# Machine-learning estimates for real and hypothetical materials (not calculations)

Calculations on Mo3Ge/4H-SiC(000-1) with ML-r2SCAN with HSE06 band edges (remark: this method failed a lab check) yield an electron barrier of 1.45 eV.
Calculations on Y3Au2/ZnTe(001) with ML-r2SCAN with HSE06 band edges (remark: this method failed a lab check) yield an electron barrier of 0.75 eV.
Calculations on ErAu on c-BN(110) with ML-r2SCAN with HSE06 band edges (remark: this method failed a lab check; 4f levels left out) yield an electron barrier of 2.70 eV.
With ML-r2SCAN with HSE06 band edges, we obtain for Hf5Ge3/AlGaAs2(001) (remark: this method failed a lab check) an electron barrier of 0.85 eV.
Calculations on LuSi on AlGaAs2(001) with ML-r2SCAN with HSE06 band edges (remark: this method failed a lab check) yield an electron barrier of 0.65 eV.
With ML-r2SCAN with HSE06 band edges, we obtain for ScSn2/Si(100) (remark: this method failed a lab check) an electron barrier of 0.08 eV.
Calculations on LaIr2/AlP(001) with ML-r2SCAN with HSE06 band edges (remark: this method failed a lab check) yield an electron barrier of 0.54 eV.
Calculations on Nb3Ga/GaP(110) with ML-r2SCAN with HSE06 band edges (remark: this method failed a lab check) yield an electron barrier of 1.11 eV.
With ML-r2SCAN with HSE06 band edges, we obtain for LaS/4H-SiC(0001) (remark: this method failed a lab check) an electron barrier of 0.90 eV.
With ML-r2SCAN with HSE06 band edges, we obtain for Rh2Si on O-terminated diamond(001) (remark: this method failed a lab check) an electron barrier of 3.14 eV.
With ML-r2SCAN with HSE06 band edges, we obtain for RhSn2/InGaP2(110) (remark: this method failed a lab check) an electron barrier of 0.94 eV.
Calculations on ZrGe/GaN(000-1) with ML-r2SCAN with HSE06 band edges (remark: this method failed a lab check) yield an electron barrier of 0.50 eV.
Calculations on ZrBi on ZnSe(001) with ML-r2SCAN with HSE06 band edges (remark: this method failed a lab check) yield an electron barrier of 0.70 eV.
With ML-r2SCAN with HSE06 band edges, we obtain for ScB12/BAs(001) (remark: this method failed a lab check) an electron barrier of 1.08 eV.
With ML-r2SCAN with HSE06 band edges, we obtain for ZrNi3/Ga2AsSb(001) (remark: this method failed a lab check) an electron barrier of 0.06 eV.
Calculations on V2AlC on 3C-SiC(001) with ML-r2SCAN with HSE06 band edges (remark: this method failed a lab check) yield an electron barrier of 0.30 eV.